{"formula": "SnMo2O8", "sg": "P2_13", "xc": "ML-DFT-r2SCAN", "optical permittivity ε_opt": 3.3}